Estimates from a network trained on simulations for materials that may not exist:

Q: What does ML-r2SCAN+U+rVV10 give for Ti3ReCl7 in P3?
A: The energy offset of the next same-spin conduction band is 0.02 eV.

Task: estimate the ML-r2SCAN result for Li1 O3 Y2 in Cm.
Answer: Young's modulus E 190 GPa

Task: estimate the ML-r2SCAN result for BaBeS2 in Pna21 (at 300 K).
Answer: κ-weighted median phonon relaxation time 12.4 ps

Task: estimate the ML-r2SCAN result for Au2 Bi3 Mg2 P4 in P3̄m1.
Answer: optical reflectivity R at 650 nm 48.6 %

Task: estimate the ML-HSE06 result for an Al2 Ga2 S3 Se1(201̄) slab in C2 (from the bulk band edges).
Answer: CBM depth below vacuum 3.64 eV

Task: estimate the ML-r2SCAN result for Mg5 Pd1 Zn4 in P4/mmm.
Answer: optical reflectivity R at 633 nm 86.6 %

Q: What does ML-r2SCAN give for Cr1 Nb2 V3 in R3̄m?
A: The minimum plasma frequency is 3.05 eV.

Q: What does ML-r2SCAN give for La3 N5 O2 P2 in I4/mmm?
A: The κ_L,min is 1.48 W/m·K.

Task: estimate the ML-r2SCAN result for Np4 S10 Th1 in I4/m.
Answer: estimated lowest direct bandgap 0.84 eV

Q: What does ML-r2SCAN+rVV10 give for BaGaAlSe4 in P4/nbm?
A: The average phonon frequency ⟨ω⟩ is 162 1/cm.

Task: estimate the ML-r2SCAN result for Dy2 Fe3 Ni7 P7 in I4̄m2 (remark: probably metallic, and in good metals electrons carry most of the heat).
Answer: κ_L,min 1.31 W/m·K

Q: What does ML-r2SCAN+rVV10 shifted to the HSE06 gap give for Cl7 Hg3 K1 in C2/m?
A: The estimated onset–gap separation (E_onset − E_gap) is 0.367 eV.

Q: What does ML-r2SCAN give for Ge2 Hg1 Zr5 in I4/mcm?
A: The reflectance at the dip is 39.8 %.

Q: What does ML-r2SCAN give for C4 Ga9 O6 P2 Te3 Zr24 in R3m?
A: The Fermi-level density of states is 0.325 per eV per atom.

Task: estimate the ML-r2SCAN result for Mg1 Rh1 Sc2 in Amm2.
Answer: optical reflectivity R at 650 nm 55.0 %

Task: estimate the ML-r2SCAN result for Au14 In1 Zn1 in P4/mmm.
Answer: ε_2^inter(5 eV) 4.57

Q: What does ML-r2SCAN give for Al2 Ni4 Zr1 in P4₂/mnm?
A: The ε′(633 nm) is -6.4.

Task: estimate the ML-r2SCAN result for F2 Mg9 Y1 in R3̄m.
Answer: optical reflectivity R at 550 nm 70.8 %

Q: What does ML-r2SCAN+U give for As4 O12 W1 in P1̄?
A: The K/μ is 1.29.

Task: estimate the ML-r2SCAN+U+rVV10 result for Br5 Rb1 Tl2 V1 in Immm.
Answer: E(VB) − E(VB−1) in the spin channel of the valence-band maximum 0.013 eV

Q: What does ML-r2SCAN give for Ag2 Al1 La2 in Immm?
A: The ε_2^inter(0.5 eV) is 62.

Task: estimate the ML-r2SCAN+U result for AgV3O8 in Cm.
Answer: logarithmic volume derivative of the magnetic moment 0.10

Task: estimate the ML-r2SCAN with HSE06 band edges result for P on O's site in AgAsO3 in R-3 (in the growth that favours it most) (remark: further charges may be stable).
Answer: formation energy in the -1 charge state with the Fermi level at the valence band maximum 7.60 eV

Q: What does ML-r2SCAN + SOC give for Cs1 O3 Ta1 in Pn3̄?
A: The r2SCAN band gap with spin-orbit coupling is 4.37 eV.

Task: estimate the ML-r2SCAN result for C15 Hf21 Sb13 Tl1 in R3.
Answer: D_calc 9.7 g/cm^3

Q: What does ML-r2SCAN give for Co1 Pd2 Te6 in P3̄1m?
A: The ε′(633 nm) is -10.3.

Task: estimate the ML-r2SCAN+U result for Ga2 Ni1 O4 in Fd3̄m.
Answer: largest spin magnetic moment in an atom-centered sphere 1.71 μ_B

Task: estimate the ML-r2SCAN result for As2 Co4 Y1 in P4₂/mnm.
Answer: mean atomic volume 14.2 A^3/atom

Q: What does ML-r2SCAN+rVV10 give for amorphous Si95Lu5 oxide (remark: a learned potential made the glass)?
A: The avg. bond length is 1.657 Å.

Task: estimate the ML-r2SCAN+rVV10 and r2SCAN result for As1 Ga1 In1 P1 in R3m.
Answer: maximum e_31,f 0.126 C/m²

Task: estimate the ML-r2SCAN+rVV10 result for H2 O4 Te1 in P2₁2₁2₁.
Answer: C11 112 GPa

Q: What does ML-r2SCAN give for F4 Ni1 Pb1 in P3m1?
A: The vibrational part of the static dielectric constant is 17.1.